Calculated results with some random noise added

- HfZrO4 [Pc], Ga occupying one Hf site as a nearest neighbour of F substituting for O, an ordered alloy: approximate HSE06 pair binding energy at total charge +1 0.51 eV
- hexagonal GaN, nearest-neighbor pair of In replacing a Ga atom and Ge in place of one Ga atom: approximate HSE06 neutral-state association energy -0.2 eV
- cubic Y2O3 [Ia-3], nearest-neighbor pair of zirconium replacing an yttrium atom and fluorine in place of one oxygen atom: approximate HSE06 transition level above valence band (+1/0) 4.35 eV
- wurtzite BeO [P63mc], vacancy left by a missing O atom paired with the H_i defect at nearest-neighbour distance: approximate HSE06 (remark: the atom fills the vacancy) transition level above valence band (+1/-1) 7.77 eV